Surrogate-model predictions

film of Ni(111) on rock salt-structured CaO(001) by surrogate r2SCAN+rVV10 (remark: this method failed a lab check: a work of adhesion's change between two substrates) -> separation work 1.07 J/m^2
Im-3m W(110) on P63/mmc Li3P(10-10) by surrogate r2SCAN+rVV10 (remark: this method failed a lab check: work of separation) -> ideal work of separation (W_sep) 1.75 J/m^2
As(0001) (R-3m) grown on RbO(011) (Immm) by surrogate r2SCAN+rVV10 (remark: this method failed a lab check: work of separation) -> ideal work of separation (W_sep) 0.32 J/m^2
Co2AlSi2(11-20) (P-3m1) grown on Ge(110) (Fd-3m) by surrogate r2SCAN+rVV10 (remark: this method failed a lab check: work of separation) -> ideal work of separation (W_sep) 2.13 J/m^2